A fitted model's guesses for materials that may not exist (not calculations):

Calculations on a Ta5W11(010) slab (Pm, monoclinic) with ML-DFT (r2SCAN) yield a workfunction of 4.78 eV. Calculations on W5Re2O22 (P-1, triclinic) with ML-DFT (r2SCAN) yield a CBM effective mass of 1.03 m₀. With ML-r2SCAN+rVV10 with HSE06 band edges, we obtain for P63/mmc Mg(10-10) deposited on I-42d AgInTe2(001) (remark: this method failed a lab check) an electron injection barrier of 0.23 eV. With ML-r2SCAN+rVV10, we obtain for Se-Si glass (36 at.% Si, balance Se) (remark: a learned potential made the glass) a ΔE_f of -0.37 eV atom⁻¹.